ML estimates for real and hypothetical materials (not calculations).

Calculations on melt-quenched amorphous Si<sub>0.51</sub>Al<sub>0.26</sub>Y<sub>0.23</sub>O<sub>0.736</sub>N<sub>0.679</sub> with ML-r2SCAN+rVV10 (remark: a learned potential made the glass) yield an E<sub>form</sub> of -2.30 eV/atom.

With ML-r2SCAN+rVV10, we obtain for amorphous Mo41Hf30Al29 oxide (remark: a learned potential made the glass) an E<sub>form</sub> of -2.93 eV/atom.